ML-r²SCAN predicts that Hf2Ti3GeO12 in P-1 has an electronic permittivity by r2SCAN of 5.4.
ML-r²SCAN gives Sm2Ge3Sb2S9 in Pnma an electronic permittivity by r2SCAN of 9.
ML-HSE06 predicts that double perovskite Sr2FeSbO6 in P2_1/c has an electronic permittivity of 4.2.
ML-HSE06 gives K2YV3Ag4O12 in I41/a an electronic permittivity of 4.0.
ML-HSE06 predicts that BaAg2GeSeS3 in P1 has an electronic permittivity of 5.8.
ML-r²SCAN predicts that Be7ZnTe2Se6 in F-43m has an electronic permittivity by r2SCAN of 6.0.
ML-r²SCAN predicts that Sr4Ti3O10 in Fmm2 has an electronic permittivity by r2SCAN of 4.9.
ML-HSE06, on the structure from r²SCAN+rVV10 predicts that Ba2Sn2Hg2TeS7 in Fmm2 has an electronic permittivity in HSE06 of 5.8.
ML-HSE06 gives YPO4·2H2O in C2/c an electronic permittivity of 2.6.
ML-HSE06 gives Gd6Hf3Al5Cu3S24 in Imma an electronic permittivity of 6.7.
ML-r²SCAN gives CaS6N12H4 in C2/c an electronic permittivity of 3.4.
ML-HSE06 gives AgInI2 in P-42_1m an electronic permittivity of 6.7.
ML-r²SCAN predicts that Ba2In2O5 in C2/m has an electronic permittivity of 4.2.
ML-r²SCAN predicts that Ca2CdAs2 in Ibam has an electronic permittivity by r2SCAN of 9.
ML-r²SCAN predicts that Li3AgBr4 in Pmn2_1 has an electronic permittivity by r2SCAN of 2.9.
ML-r²SCAN predicts that CaY2S2F4 in I4/mmm has an electronic permittivity of 4.3.
ML-HSE06 predicts that Cs2Pt(H2V2O7)2·2H2O in P-1 has an electronic permittivity of 3.1.
ML-r²SCAN and r²SCAN+rVV10 gives Ca2SnGeSe4 in P2/m an electronic permittivity of 10.
ML-r²SCAN and r²SCAN+rVV10 predicts that ZnCdGaTe3 in Cm has an electronic permittivity of 9.
ML-HSE06 predicts that Al3Zn2CrMo3O17 in R-3m has an electronic permittivity of 3.8.
ML-r²SCAN and r²SCAN+rVV10 gives Zn5TeS4 in I-4m2 an electronic permittivity of 6.0.
ML-HSE06 predicts that CuAs2O6 in C2/m has an electronic permittivity of 3.9.
ML-r²SCAN+U and HSE06 gives CuVSbO6 in I4/mmm an electronic permittivity of 5.2.
ML-HSE06 gives CdRhF6 in R-3 an electronic permittivity of 2.7.